Machine-learning estimates, not calculations

{"compound": "monoclinic MoO₂(100) on a VN(100) substrate", "method": "ML-r²SCAN+rVV10", "interfacial work of separation [J m⁻²]": 1.83}
{"compound": "Ti₅Si₃(101̄0) on a Ru(101̄0) substrate", "method": "ML-r²SCAN+rVV10", "interfacial work of separation [J m⁻²]": 5.95}
{"compound": "Im-3m Nb(110) on I-42d CdSiAs2(110)", "method": "ML-r²SCAN+rVV10", "remark": "this method failed a lab check: work of separation", "interfacial work of separation [J m⁻²]": 2.72}
{"compound": "PbSe(100) on a RbSmS₂(101̄4) substrate", "method": "ML-r²SCAN+rVV10", "interfacial work of separation [J m⁻²]": 0.72}
{"compound": "P6/mmm AlB2(0001) on P-3m1 SrMg2N2(0001)", "method": "ML-r²SCAN+rVV10", "remark": "this method failed a lab check: work of separation", "interfacial work of separation [J m⁻²]": 1.34}
{"compound": "Ni₃S₂(101̄1) on an YCo₅(112̄1) substrate", "method": "ML-r²SCAN+rVV10", "interfacial work of separation [J m⁻²]": 2.72}
{"compound": "Ti₅Al₂C₃(0001) on a BaPd(010) substrate", "method": "ML-r²SCAN+rVV10", "interfacial work of separation [J m⁻²]": 1.92}
{"compound": "hexagonal La(0001) on a Sn(101) substrate", "method": "ML-r²SCAN+rVV10", "interfacial work of separation [J m⁻²]": 2.3}
{"compound": "Ca(110) on a Cs₂O(101̄4) substrate", "method": "ML-r²SCAN+rVV10", "remark": "this method failed a lab check: work of separation", "interfacial work of separation [J m⁻²]": 0.89}
{"compound": "Rh(001)/CdF₂(110) stack", "method": "ML-r²SCAN+rVV10", "remark": "this method failed a lab check: a work of adhesion's change between two substrates", "interfacial work of separation [J m⁻²]": 1.42}
{"compound": "TaB₂(101̄1) on a cubic HfO₂(110) substrate", "method": "ML-r²SCAN+rVV10", "remark": "this method failed a lab check: work of separation", "interfacial work of separation [J m⁻²]": 1.62}
{"compound": "GaP(110) on a CrSi₂(101̄0) substrate", "method": "ML-r²SCAN+rVV10", "interfacial work of separation [J m⁻²]": 1.83}
{"compound": "P4/nmm CuMnAs(001) on I4/m Ba2CaWO6(110)", "method": "ML-r²SCAN+rVV10", "remark": "this method failed a lab check: work of separation", "interfacial work of separation [J m⁻²]": 1.17}
{"compound": "LaCuO₂(011̄2) on a monoclinic ZrO₂(111) substrate", "method": "ML-r²SCAN+rVV10", "interfacial work of separation [J m⁻²]": 1.37}
{"compound": "ZnGa₂S₄(100) on a CaGeN₂(110) substrate", "method": "ML-r²SCAN+rVV10", "interfacial work of separation [J m⁻²]": 0.51}
{"compound": "GdSb(100) on a Li(110) substrate", "method": "ML-r²SCAN+rVV10", "interfacial work of separation [J m⁻²]": 1.52}
{"compound": "CuPd(110)/VC(110) stack", "method": "ML-r²SCAN+rVV10", "remark": "this method has passed no lab check, and failed one on pairs that react", "interfacial work of separation [J m⁻²]": 3.91}
{"compound": "P-3m1 NiTe2(0001) on Pm-3m TmAu(110)", "method": "ML-r²SCAN+rVV10", "interfacial work of separation [J m⁻²]": 1.7}
{"compound": "Ta(110)/WB(112) stack", "method": "ML-r²SCAN+rVV10", "remark": "this method has passed no lab check, and failed one on pairs that react", "interfacial work of separation [J m⁻²]": 5.23}
{"compound": "ZnSe(110) on an AlGaAs₂(112) [zincblende (110)] substrate", "method": "ML-r²SCAN+rVV10", "interfacial work of separation [J m⁻²]": 1.44}
{"compound": "TaN(101̄1) [P6̄2m] on a TiB₂(101̄2) substrate", "method": "ML-r²SCAN+rVV10", "interfacial work of separation [J m⁻²]": 3.37}
{"compound": "IrO₂(110) on a Mo₂B(101) substrate", "method": "ML-r²SCAN+rVV10", "interfacial work of separation [J m⁻²]": 3.88}
{"compound": "Tl(101̄0) on a HoTl(110) substrate", "method": "ML-r²SCAN+rVV10", "interfacial work of separation [J m⁻²]": 1.27}
{"compound": "Hf₂Si(001) on a HfPdSn(100) substrate", "method": "ML-r²SCAN+rVV10", "remark": "this method failed a lab check: work of separation", "interfacial work of separation [J m⁻²]": 3.28}
{"compound": "Ta₂C(0001) on a CaSO₄(001) substrate", "method": "ML-r²SCAN+rVV10", "remark": "this method failed a lab check: work of separation", "interfacial work of separation [J m⁻²]": 0.67}
{"compound": "Mn₅Ge₃(101̄0) on a RbAlF₄(001) substrate", "method": "ML-r²SCAN+rVV10", "remark": "this method failed a lab check: work of separation", "interfacial work of separation [J m⁻²]": 0.2}
{"compound": "R-3 ZnSnF6(11-20) on C2/m ZnV2O6(10-1)", "method": "ML-r²SCAN+rVV10", "interfacial work of separation [J m⁻²]": 0.63}
{"compound": "CoAl(100) on a TmTl(111) substrate", "method": "ML-r²SCAN+rVV10", "interfacial work of separation [J m⁻²]": 3.58}
{"compound": "CaGa₄O₇(100) on a rhombohedral LaAlO₃(101̄1) substrate", "method": "ML-r²SCAN+rVV10", "interfacial work of separation [J m⁻²]": 2.1}
{"compound": "TiN(100) on a Ge₂Sb₂Te₅(0001) substrate", "method": "ML-r²SCAN+rVV10", "remark": "this method failed a lab check: work of separation", "interfacial work of separation [J m⁻²]": 0.61}
{"compound": "LaAsTe(001) on a Ba₄As₂O(001) substrate", "method": "ML-r²SCAN+rVV10", "interfacial work of separation [J m⁻²]": 0.8}
{"compound": "Cmcm Zr3AlN(001) on Fm-3m Ca(110)", "method": "ML-r²SCAN+rVV10", "interfacial work of separation [J m⁻²]": 1.7}